Predictions of a model fitted to DFT for possibly hypothetical materials

Q: What does ML-r²SCAN+rVV10 give for Al (100) [Fm3̄m] deposited on CuInS₂ (110) [I4̄2d] (remark: this method failed a lab check)?
A: The work of separation is 1.0 J/m².

Q: What does ML-r²SCAN+rVV10 with HSE06 band edges give for single-layer phosphorene in contact with HfN (100) (remark: this method failed a lab check)?
A: The electron injection barrier is 0.2 eV.

Task: estimate the ML-r²SCAN+rVV10 with HSE06 band edges result for single-layer MoSSe (S side down) in contact with Ni (100) (remark: this method failed a lab check).
Answer: electron injection barrier 0.7 eV

Task: estimate the ML-r²SCAN+rVV10 with HSE06 band edges result for NbAs (001) [I4₁md]/Cu₂GeS₃ (010) [Cc], lattice match 2 (remark: this method failed a lab check).
Answer: electron injection barrier 0.5 eV

Q: What does ML-r2SCAN meta-GGA give for Y₂Er₅Tl₃Zn₄ intermetallic in Pmmm, No. 47?
A: The electron-phonon resistivity at 300 K is 69 uOhm cm.

Q: What does ML-r2SCAN meta-GGA give for the barium tin oxide (001) surface in Pnma, No. 62 (from the bulk band edges)?
A: The ionization potential (IP) is 6.4 eV.

Q: What does ML-r2SCAN meta-GGA give for the (001) surface of ScCuGa2 in Cmcm?
A: The work function Φ is 4.3 eV.

Task: estimate the ML-r²SCAN+U result for yttrium chromite in R3̄c, No. 167 (at 300 K).
Answer: lattice contribution to thermal conductivity in the isotopically pure limit 3.0 W m-1 K-1